# Values estimated by a neural network for real and hypothetical materials

When the (10-17) surface of rhombohedral Hg2UCa (No. 166) is calculated with ML-r2SCAN, the WF is 3.17 eV. When rhombohedral Sb2Mo3 (No. 166) is calculated with ML-r²SCAN+rVV10, the shear modulus G is 55 GPa.